Machine-learning estimates, not calculations

estimated r²SCAN+rVV10 gives the CrSi2-type NbGe2(10-10)/hexagonal CdSe(11-20) interface (remark: this method failed a lab check: work of separation) an ideal work of separation of 1.2 J/m².
estimated r²SCAN+rVV10 predicts that V(110) on SrSnO3(001) (orthorhombic perovskite structure) (remark: this method failed a lab check: a work of adhesion's change between two substrates) has an ideal work of separation of 4.5 J/m².
estimated r²SCAN+rVV10 predicts that the orthorhombic Hf3AlN(021)/cubic SrTl(110) interface has an ideal work of separation of 1.98 J/m².
estimated r²SCAN+rVV10 predicts that Fd-3m LaNi2(111) on Pm-3m HoHg(100) has an ideal work of separation of 2.59 J/m².